Estimates for ideal, clean interfaces

Calculations on B2 ErMg(110) on top of marcasite-type OsSb2(110) with ML-estimated r²SCAN+rVV10 (remark: this method failed a lab check: work of separation) yield a work of separation of 2.38 J/m².
With ML-estimated r²SCAN+rVV10, we obtain for cubic PbS(100) on top of delafossite CuCrO2(01-12) a work of separation of 0.72 J/m².
With ML-estimated r²SCAN+rVV10, we obtain for tetragonal NaMgAs(101) on top of hexagonal CuScO2(10-10) a work of separation of 0.76 J/m².
Calculations on fcc Ni(100) on top of orthorhombic SiS2(100) with ML-estimated r²SCAN+rVV10 (remark: this method failed a lab check: work of separation) yield a work of separation of 1.81 J/m².
Calculations on rhombohedral Pt3Te4(0001) on top of AlB2-type ThNi2(0001) with ML-estimated r²SCAN+rVV10 yield a work of separation of 2.41 J/m².
With ML-estimated r²SCAN+rVV10, we obtain for Pm-3m VIr3(100) on Pnma Ru2Si(001) a work of separation of 5.42 J/m².
With ML-estimated r²SCAN+rVV10, we obtain for cubic Fe(100) on top of monoclinic BaBiO3(010) (remark: this method failed a lab check: work of separation) a work of separation of 2.47 J/m².
Calculations on bcc V(100) on top of pyrite-type PdAs2(110) with ML-estimated r²SCAN+rVV10 yield a work of separation of 3.62 J/m².
Calculations on orthorhombic Ru2Si(100) on top of cubic CoAl(100) with ML-estimated r²SCAN+rVV10 yield a work of separation of 5.23 J/m².
Calculations on C49 ZrSi2(010) on top of bcc Na(100) with ML-estimated r²SCAN+rVV10 yield a work of separation of 1.2 J/m².
Calculations on bcc Mo(111) on top of orthorhombic Ru5Si3(110) with ML-estimated r²SCAN+rVV10 yield a work of separation of 5.12 J/m².
With ML-estimated r²SCAN+rVV10, we obtain for tetragonal Ni3P(101) on top of tetragonal MoSi2(101) a work of separation of 4.14 J/m².
Calculations on hexagonal Hf(10-10) on top of cubic TbHg(100) with ML-estimated r²SCAN+rVV10 yield a work of separation of 2.89 J/m².
With ML-estimated r²SCAN+rVV10, we obtain for hexagonal TaSi2(10-10) on top of cubic ZrIr3(110) a work of separation of 5.72 J/m².
With ML-estimated r²SCAN+rVV10, we obtain for orthorhombic YSi(111) on top of rhombohedral Ba3As2O8(01-15) (remark: this method failed a lab check: work of separation) a work of separation of 1.16 J/m².
Calculations on hexagonal WN(0001) on top of orthorhombic BaTiO3(100) with ML-estimated r²SCAN+rVV10 (remark: this method failed a lab check: work of separation) yield a work of separation of 2.88 J/m².
Calculations on hexagonal YCu5(10-10) on top of rutile IrO2(110) with ML-estimated r²SCAN+rVV10 yield a work of separation of 4.45 J/m².
Calculations on fcc Al(110) on top of rhombohedral RbLaO2(10-14) with ML-estimated r²SCAN+rVV10 (remark: this method failed a lab check: work of separation) yield a work of separation of 1.04 J/m².
Calculations on rock-salt PaAs(100) on top of monoclinic MoO2(010) with ML-estimated r²SCAN+rVV10 yield a work of separation of 2.23 J/m².
With ML-estimated r²SCAN+rVV10, we obtain for AlB2-type YSi2(11-20) on top of orthorhombic Cs2Se3(110) (remark: this method failed a lab check: work of separation) a work of separation of 0.78 J/m².
Calculations on cubic CdS(100) on top of tetragonal BaTiO3(100) with ML-estimated r²SCAN+rVV10 yield a work of separation of 1.06 J/m².
With ML-estimated r²SCAN+rVV10, we obtain for orthorhombic YGe3(010) on top of double perovskite Ca3WO6(001) (remark: this method failed a lab check: work of separation) a work of separation of 2.16 J/m².
With ML-estimated r²SCAN+rVV10, we obtain for Fd-3m LiGa(111) on P4/mmm CoPt(100) a work of separation of 3.15 J/m².
Calculations on L12 VRh3(100) on top of cubic Co2MnSi(110) with ML-estimated r²SCAN+rVV10 yield a work of separation of 4.96 J/m².